# ML estimates

Calculations on W5Si (space group Cmmm) with ML-r2SCAN yield a minimum principal-axis bare plasma energy ħω_p,min of 4.10 eV. With ML-r2SCAN, we obtain for Nb2AlSb3 (space group P-4m2) a minimum principal-axis bare plasma energy ħω_p,min of 1.50 eV. Calculations on BaScPd8B2 (space group P6/mmm) with ML-r2SCAN yield a minimum principal-axis bare plasma energy ħω_p,min of 2.88 eV. Calculations on Ag4ZnMo7 (space group P-3m1) with ML-r2SCAN yield a minimum principal-axis bare plasma energy ħω_p,min of 3.02 eV. Calculations on Y6Mo5Ge (space group Cmmm) with ML-r2SCAN yield a minimum principal-axis bare plasma energy ħω_p,min of 2.34 eV. Calculations on Y2P4Si3O2 (space group I4/mmm) with ML-r2SCAN yield a minimum principal-axis bare plasma energy ħω_p,min of 0.45 eV. Calculations on Ba3Pt4Ge4 (space group Immm) with ML-r2SCAN yield a minimum principal-axis bare plasma energy ħω_p,min of 2.07 eV. Calculations on ZnIrPd (space group P-62m) with ML-r2SCAN yield a minimum principal-axis bare plasma energy ħω_p,min of 3.63 eV. Calculations on NbV3C2As2 (space group P3m1) with ML-r2SCAN yield a minimum principal-axis bare plasma energy ħω_p,min of 3.98 eV. With ML-r2SCAN, we obtain for BaNi2As2 (space group P4/nmm) a minimum principal-axis bare plasma energy ħω_p,min of 1.90 eV. Calculations on Ag3Ba (space group P-6m2) with ML-r2SCAN yield a minimum principal-axis bare plasma energy ħω_p,min of 3.32 eV. With ML-r2SCAN, we obtain for Mo2Ga4Al3 (space group C2/m) a minimum principal-axis bare plasma energy ħω_p,min of 2.66 eV.